Machine-learning estimates, not calculations

## zincblende gallium phosphide, beryllium interstitial migration, q=+2
estimated DFT-HSE06 results
migration barrier: 0.85 eV

## polar orthorhombic hafnium oxide, vacancy-assisted diffusion of substitutional rhenium on hafnium sites, q=-1
estimated DFT-HSE06 results
migration barrier: 3.08 eV

## zincblende boron arsenide, manganese interstitial migration, q=+3
ML-estimated DFT-r2SCAN results
migration barrier: 2.06 eV

## θ-alumina, arsenic interstitial migration, q=+1
surrogate DFT-r2SCAN results
migration barrier: 0.4 eV

## α-quartz silica, silver interstitial migration, q=+2
ML-predicted DFT-HSE06 results
migration barrier: 0.19 eV

## zincblende cadmium telluride, tungsten interstitial migration, q=+2
ML-predicted DFT-r2SCAN results
migration barrier: 0.96 eV

## tetragonal zirconia, vacancy-assisted diffusion of substitutional nitrogen on oxygen sites, q=+1
ML-predicted DFT-r2SCAN results
migration barrier: 1.19 eV

## bixbyite indium oxide, chromium interstitial migration, q=+1
ML-DFT-r2SCAN results
migration barrier: 0.95 eV

## Si3N4 (space group P63/m), Pt migration by the interstitial mechanism, β-phase, charge +2
ML-estimated DFT-r2SCAN results
migration barrier: 0.65 eV

## rutile tin dioxide, platinum interstitial migration, q=+1
ML-estimated DFT-HSE06 results
migration barrier: 0.63 eV

## ordered zincblende SiGe, carbon interstitial migration, q=+2
ML-DFT-HSE06 results
migration barrier: 0.92 eV

## hexagonal boron nitride, vacancy-assisted diffusion of substitutional selenium on nitrogen sites, q=+2
estimated DFT-r2SCAN results
migration barrier: 5.46 eV